## monoclinic MgWO4 (010)/rhombohedral KYS2 (10-14) stack
ML-r2SCAN+rVV10 results
remark: this method failed a lab check
work of separation: 0.7 J/m²

## rhombohedral Rb4SrBr6 (R-3c), (0001) facet
ML-r2SCAN+rVV10 results
surface energy: 0.2 J/m2

## monolayer ZrSe2 on CuZn(110)
ML-r2SCAN+rVV10 with HSE06 band edges results
remark: this method failed a lab check
electron barrier: 0.2 eV

## monoclinic Tb3TlW4Br4O16 (P21/c)
ML-r2SCAN results
shear modulus: 23 GPa

## amorphous TiSrO3/4H-SiC gate stack
ML-r2SCAN with hybrid band edges results
remark: a learned potential made the glass; this method failed a lab check
electron barrier: 0.0 eV

## rhombohedral GeSb(PO4)3 (R-3)
ML-r2SCAN results
energy of formation: -2.1 eV/atom

## single-layer MoSSe (Se side down)/Cd (0001) interface
ML-r2SCAN+rVV10 results
unrelaxed work of separation: 0.5 J/m²

## orthorhombic Hf6Zr3Co8Pt4 (Amm2)
ML-r2SCAN results
predicted band gap: 0.0 eV